Task: estimate the ML-r²SCAN result for Co₂Fe₃Nb₃₅ [Pc].
Answer: abs. cross section per particle volume (small sphere in water, 700–1350 nm) 3.25 μm²/μm³

Task: estimate the ML-r²SCAN+U shifted to the HSE06 gap result for O₆PdPt₂Zn [Cmmm].
Answer: index of refraction at 589 nm 2.97

Task: estimate the ML-r²SCAN shifted to the HSE06 gap result for CaSr2Ti2O7 [Imm2].
Answer: optical absorption edge at 10 μm⁻¹ (direct transitions only) 4.53 eV

Task: estimate the ML-r²SCAN result for SrGa4Cu7Pd20 [P4/mmm].
Answer: d ln μ/d ln V of the magnetic moment μ 2.52

Task: estimate the ML-r²SCAN result for CGaOSc [P2₁2₁2].
Answer: binding energy of the hole polaron 80 meV

Task: estimate the ML-r²SCAN with HSE06 band edges result for a sulfur dopant on a phosphorus site (S_P) in BeLiP [P4/nmm] (at the defect's most favorable μ limit) (remark: further charges may be stable).
Answer: defect formation energy of the +1 charge state for E_F at the valence band edge -0.04 eV

Task: estimate the ML-r²SCAN + SOC result for BrH₂₁I₂N₃O₈Sn₁₆ [C2].
Answer: r2SCAN E_g w/ SOC 1.77 eV

Task: estimate the ML-r²SCAN result for Ga₄Pt₃Si₄Zn [Immm].
Answer: Re ε_r at 633 nm wavelength -1.0